Surrogate-model predictions

ML-estimated HSE predicts that the Fe_Ti-O_Ti associate in tetragonal strontium titanium oxide has a pairing energy for Fe_Ti′ + O_Ti′′ ⇌ (Fe_Ti-O_Ti)′′′ (isolated defects minus complex) of -0.02 eV.